Surrogate-model predictions

When the nearest-neighbour configuration of Al at a site normally held by O and P occupying one O site in α-Al2O3 is calculated with ML-HSE06, the binding energy (positive if they attract) (Al_O(+3) + P_O(+1) → Al_O–P_O(+4)) is 3.04 eV. When the Sc_Ga-N_i complex in α-GaN is calculated with ML-HSE06 (remark: shallow levels aren't counted), the E(+2/+1) − E_VBM is 0.4 eV. We ran ML-HSE06 on an indium interstitial beside strontium in place of one gallium atom in crystalline InGaZnO4, with Ga and Zn ordered in rows (remark: shallow levels aren't counted) and found that its energy of the +2/0 transition below the conduction band bottom is 0.04 eV. When a Be_Si substitution next to sodium replacing a silicon atom in 4H-SiC [P63mc] is calculated with ML-HSE06, the binding energy with the Fermi level at mid-gap is 0.05 eV. We ran estimated HSE06 on a complex of a carbon atom occupying a lanthanum site and substitutional molybdenum on the lanthanum sublattice in hexagonal La2O3 and found that its binding energy of the pair in charge state -6 is 0.74 eV. When P substituting for O and W on the Hf sublattice on neighbouring sites in baddeleyite-type HfO2 is calculated with ML-estimated HSE06 (remark: shallow levels aren't counted), the transition level above valence band (0/-1) is 3.88 eV. We ran ML-HSE06 on a Na atom at an interstitial site beside a K atom at an interstitial site in α-quartz SiO2 [P3221] and found that its neutral binding energy is 3.65 eV. We ran ML-predicted HSE06 on interstitial Ca atoms in the +2 charge state in MoS2 (bulk 2H) and found that its energy barrier for diffusion (excluding formation) is 1.35 eV. We ran estimated HSE06 on the S_P substitutional defect and substitutional Ge on the Ga site on neighbouring sites in zinc-blende GaP and found that its association energy for Ge_Ga(+1) + S_P(+1) → Ge_Ga–S_P(+2) is -0.63 eV. We ran ML-HSE06 on As on Si's site next to interstitial Co in zinc-blende SiGe (an ordered alloy) and found that its binding energy (positive if they attract) (Fermi level at the valence band's top) is -0.4 eV. We ran ML-predicted r2SCAN on Y(i) [+3] in InP [F-43m] (zinc-blende) and found that its activation energy for migration is 1.45 eV. We ran ML-predicted HSE06 on interstitial Si in charge state +4 in LiTaO3 (rhombohedral) and found that its diffusion barrier is 2.15 eV. When Cd on the Ga sublattice as a nearest neighbour of Si on the Ga sublattice in β-Ga2O3 is calculated with estimated HSE06 (remark: shallow levels aren't counted), the thermodynamic +1/0 level above the valence band is 0.64 eV. When the nearest-neighbour pair of substitutional As on the Si site and a vacancy on the Si sublattice in beta-Si3N4 [P63/m] is calculated with ML-estimated HSE06, the fixed-charge binding energy (q = -2) is 2.19 eV. We ran surrogate HSE06 on a complex of a single O atom replacing C and the Mn_i defect at nearest-neighbour separation in C [Fd-3m] and found that its pair binding energy (O_C(+1) + Mn_i(+1) → O_C–Mn_i(+2)) is 2.37 eV. When the Lu_Ge substitutional defect adjacent to the Y-on-Ge substitution in germanium is calculated with ML-predicted HSE06 (remark: shallow levels aren't counted), the ε(0/-2) measured down from the conduction band edge is 0.08 eV. When Na in place of one Zn atom next to Zr replacing a Zn atom in wurtzite ZnO is calculated with ML-estimated HSE06, the pair binding energy for a Fermi level at mid-gap is 1.06 eV. When a complex of substitutional Ge on the In sublattice and a H interstitial in CuAu-type InGaAs2 (an ordered alloy) is calculated with estimated HSE06, the stabilization energy of the pair in Ge_In(+1) + H_i(+1) + 2 e⁻ → Ge_In–H_i(0) is 0.16 eV. When a nearest-neighbor pair of Zn on the Sr site and Li substituting for Ti in tetragonal SrTiO3 is calculated with ML-HSE06, the binding energy (positive if they attract) (Fermi level at the conduction band's bottom) is -0.02 eV. When a defect pair of Al on the Cu site and interstitial vanadium in cubic Cu2O [Pn-3m] is calculated with estimated HSE, the binding energy (energy released on pairing) for EF = Ev + Eg/2 is 0.16 eV.